Estimates for ideal, clean interfaces

| compound | theory | remark | work of separation [J/m²] |
|---|---|---|---|
| hcp Er(10$\bar{1}$0)/L12 VIr$_{3}$(111) | estimated r²SCAN+rVV10 | - | 4.25 |
| C49 ZrSi$_{2}$(021)/cubic Ge(110) | estimated r²SCAN+rVV10 | this method failed a lab check: work of separation | 1.83 |
| cubic SrMg(110)/SiO$_{2}$(100) [P4$_{1}$2$_{1}$2] | estimated r²SCAN+rVV10 | this method failed a lab check: work of separation | 2.79 |
| P63/mmc AuSn(10-10) on Cmcm CrB(010) | estimated r²SCAN+rVV10 | - | 2.66 |
| rhombohedral NaNO$_{3}$(0001)/rhombohedral AlF$_{3}$(10$\bar{1}$1) | estimated r²SCAN+rVV10 | - | 0.96 |
| trigonal CaMg$_{2}$Bi$_{2}$(0001)/cubic InP(110) | estimated r²SCAN+rVV10 | - | 0.86 |
| Pnnm CuSe2(010) on R-3m CaGa2As2(10-14) | estimated r²SCAN+rVV10 | this method failed a lab check: work of separation | 0.72 |
| L10 NbIr(110)/tetragonal MnIr(110) | estimated r²SCAN+rVV10 | - | 4.91 |
| tetragonal MgH$_{2}$(100)/orthorhombic CaB$_{2}$O$_{4}$(001) | estimated r²SCAN+rVV10 | - | 0.42 |
| trigonal PtSe$_{2}$(0001)/AuCu3-type TmIn$_{3}$(100) | estimated r²SCAN+rVV10 | - | 1.29 |
| cubic SrHg(100)/cubic MgAg(110) | estimated r²SCAN+rVV10 | - | 1.58 |
| trigonal PtSe$_{2}$(0001)/ZrSi2-type HfGe$_{2}$(001) | estimated r²SCAN+rVV10 | - | 0.78 |
| P21/c HfO2(10-1) on R-3m RbTbSe2(10-11) | estimated r²SCAN+rVV10 | - | 0.78 |
| cubic CoAl(111)/cubic LaH$_{2}$(111) | estimated r²SCAN+rVV10 | - | 3.48 |
| orthorhombic SiS$_{2}$(100)/cubic ZnS(110) | estimated r²SCAN+rVV10 | - | 0.17 |
| orthorhombic Sr$_{2}$In$_{2}$O$_{5}$(100)/cubic PbS(100) | estimated r²SCAN+rVV10 | - | 1.12 |
| tetragonal CdSnP$_{2}$(100)/rhombohedral BaTiO$_{3}$(11$\bar{2}$0) | estimated r²SCAN+rVV10 | - | 0.66 |
| antifluorite Rh$_{2}$P(100)/orthorhombic Sb$_{2}$S$_{3}$(100) | estimated r²SCAN+rVV10 | this method failed a lab check: work of separation | 2.57 |
| orthorhombic Pd$_{7}$Se$_{4}$(100)/cubic CoAl(100) | estimated r²SCAN+rVV10 | - | 3.63 |
| P63/mmc PdTe(10-10) on P2/c NiWO4(120) | estimated r²SCAN+rVV10 | this method failed a lab check: work of separation | 0.49 |
| bcc V(111)/tetragonal BaNb$_{7}$O$_{9}$(001) | estimated r²SCAN+rVV10 | - | 2.62 |
| Pm-3m CuAu3(111) on Fm-3m HoAs(100) | estimated r²SCAN+rVV10 | - | 1.63 |
| hexagonal WC(10$\bar{1}$0)/tetragonal PbTiO$_{3}$(100) | estimated r²SCAN+rVV10 | this method failed a lab check: work of separation | 1.39 |
| P63/m Ti3Se4(10-10) on P-3m1 Tm2O2S(0001) | estimated r²SCAN+rVV10 | this method failed a lab check: work of separation | 1.43 |
| tetragonal Co$_{2}$B(101)/rock-salt HoN(100) | estimated r²SCAN+rVV10 | this method failed a lab check: work of separation | 2.37 |
| β-Ta$_{2}$N(11$\bar{2}$$\bar{1}$)/tetragonal SrGa$_{4}$(103) | estimated r²SCAN+rVV10 | - | 2.23 |
| orthorhombic Hf$_{3}$AlN(010)/tetragonal W$_{2}$B(101) | estimated r²SCAN+rVV10 | - | 4.96 |
| cubic SrF$_{2}$(110)/orthorhombic K$_{2}$S$_{3}$(100) | estimated r²SCAN+rVV10 | - | 0.33 |
| NiAl(110) on HfN(110) (rock salt structure) | estimated r²SCAN+rVV10 | this method has passed no lab check, and failed one on pairs that react | 3.05 |
| NiAl(110) on B-ended ReB2(0001) (rhenium diboride structure) | estimated r²SCAN+rVV10 | this method has passed no lab check, and failed one on pairs that react | 2.72 |
| WC-type MoP(10$\bar{1}$1)/orthorhombic CaBr$_{2}$(010) | estimated r²SCAN+rVV10 | this method failed a lab check: work of separation | 0.88 |
| orthorhombic PdF$_{4}$(010)/tetragonal CaHCl(001) | estimated r²SCAN+rVV10 | - | 0.91 |